Estimates for ideal, clean interfaces

crystal; method; remark; work of separation per unit area [J/m²]
NaHF2(11-20) covered by Au(110); ML-predicted r2SCAN+rVV10; this method failed a lab check: work of separation; 0.4
Ta4N5(001) covered by V3Ge(110); ML-predicted r2SCAN+rVV10; -; 4.19